# Surrogate-model predictions for real and hypothetical materials (not first-principles results)

Calculations on nickel metavanadate in #150 with ML-r2SCAN+U and HSE06 yield an abs(d<sub>h</sub>) of 0.10 pC/N. Calculations on CdZnS<sub>2</sub> in #122 with ML-DFT-r2SCAN yield an abs(d<sub>h</sub>) of 0.03 pC/N. With ML-DFT-r2SCAN, we obtain for SrZnO2 in Pna21 an abs(d<sub>h</sub>) of 6.35 pC/N. Calculations on RbCu<sub>2</sub>TaTe<sub>4</sub> in #40 with ML-DFT-r2SCAN yield an abs(d<sub>h</sub>) of 1.56 pC/N. With ML-DFT-r2SCAN, we obtain for Pb3Hf2O7 in Imm2 an abs(d<sub>h</sub>) of 13.51 pC/N. Calculations on TiCa<sub>7</sub>O<sub>12</sub> in #4 with ML-r2SCAN+U and HSE06 yield an abs(d<sub>h</sub>) of 0.79 pC/N. Calculations on Ba<sub>16</sub>Sn<sub>7</sub>GeS<sub>32</sub> in #1 with ML-r2SCAN+rVV10 and PBEsol+U yield an abs(d<sub>h</sub>) of 2.20 pC/N. With ML-r2SCAN+rVV10 and r2SCAN, we obtain for CuAuIn<sub>2</sub>S<sub>4</sub> in #82 an abs(d<sub>h</sub>) of 0.06 pC/N. With ML-DFT-r2SCAN, we obtain for Na<sub>3</sub>SnGe<sub>2</sub>P<sub>3</sub> in #8 an abs(d<sub>h</sub>) of 2.81 pC/N. Calculations on Mg3Ti2O7 in Imm2 with ML-DFT-r2SCAN yield an abs(d<sub>h</sub>) of 15.94 pC/N. Calculations on Ca<sub>2</sub>MgO<sub>3</sub> in #36 with ML-DFT-r2SCAN yield an abs(d<sub>h</sub>) of 9.63 pC/N. Calculations on SrTiTeS6 in P312 with ML-DFT-r2SCAN yield an abs(d<sub>h</sub>) of 0.66 pC/N. With ML-DFT-r2SCAN, we obtain for Cu2CdSiTeS3 in Cm an abs(d<sub>h</sub>) of 0.82 pC/N. With ML-DFT-r2SCAN, we obtain for B1 Br2 K1 O3 Zn2 in R32, rhombohedral an abs(d<sub>h</sub>) of 0.04 pC/N. With ML-r2SCAN and HSE06, we obtain for C15H17Cl2NO in Cc an abs(d<sub>h</sub>) of 2.60 pC/N. With ML-r2SCAN+rVV10 and r2SCAN, we obtain for AuAlTe<sub>2</sub> in #121 an abs(d<sub>h</sub>) of 0.04 pC/N. With ML-DFT-r2SCAN, we obtain for Cd<sub>2</sub>Hf<sub>2</sub>As<sub>3</sub>P in #5 an abs(d<sub>h</sub>) of 0.60 pC/N. With ML-r2SCAN+U+rVV10 and HSE06, we obtain for Hf<sub>4</sub>NbV<sub>7</sub>O<sub>28</sub> in #1 an abs(d<sub>h</sub>) of 0.72 pC/N. With ML-DFT-r2SCAN, we obtain for AgAlW₂O₈ in I-4 an abs(d<sub>h</sub>) of 0.00 pC/N. Calculations on HgAsSe in #24 with ML-DFT-r2SCAN yield an abs(d<sub>h</sub>) of 1.25 pC/N. With ML-r2SCAN+U and HSE06, we obtain for FeGaAlS<sub>4</sub> in #76 an abs(d<sub>h</sub>) of 0.07 pC/N. Calculations on CdBr in #216 with ML-DFT-r2SCAN yield an abs(d<sub>h</sub>) of 0.00 pC/N. Calculations on Zn<sub>5</sub>TeSe<sub>4</sub> in #156 with ML-r2SCAN+rVV10 and r2SCAN yield an abs(d<sub>h</sub>) of 0.53 pC/N. Calculations on AgZn<sub>2</sub>VSe<sub>4</sub> in #121 with ML-DFT-r2SCAN yield an abs(d<sub>h</sub>) of 0.05 pC/N.